Predictions of a model fitted to DFT for materials that may not exist (not simulated directly).

ML-r²SCAN+rVV10 run on CuMgRbSe2 (#67), at 300 kelvin finished: CV/V = 1.48 MJ/(m³ K)
ML-r²SCAN+U run on CoO6TeTi (#163) finished: phonon free energy Fph(200 K) = 64.6 meV/atom
ML-r2SCAN meta-GGA run on BeSb2Si (#122) finished: splitting of the top two valence bands = 0.000 eV
ML-HSE06 hybrid DFT run on CuGeO4Ra (#20) finished: energy of the lowest non-ferromagnetic order relative to the ferromagnetic state = -10 meV per magnetic atom
ML-r²SCAN+rVV10 shifted to the HSE06 gap run on Cl4Cs3F8Ir2K (#14) finished: n (E ∥ c, λ = 589 nm) = 1.71
ML-r2SCAN meta-GGA run on Pt3MgO8 (P4/mmm) finished: centroid of the phonon DOS = 398 cm⁻¹
ML-r²SCAN with HSE06's shift run on ZrO2-La2O3-SiO2 glass (molar ratio 79.3:8.7:12) (remark: a learned potential made the glass; this method failed a lab check) finished: n(633 nm) = 2.097
ML-r²SCAN+rVV10 run on gold(I,III) chloride (#52) finished: estimated Eg (direct) = 0.95 eV
ML-GW (G₀W₀@r²SCAN) run on lead diselenide (#164) finished: estimated Eg (direct) = 1.01 eV
ML-r²SCAN+rVV10 run on AgH4N3O2Si4 (#15) finished: minimal lattice thermal conductivity (k_min) = 1.16 W/(m·K)
ML-r²SCAN+rVV10 run on IrS4Ta (#31) finished: estimated change in the smallest direct energy gap per unit volumetric strain = 0.90 eV
ML-r2SCAN meta-GGA run on As2Ni2SiSnY4 (#164) finished: Curie-Weiss temperature θCW = 54 K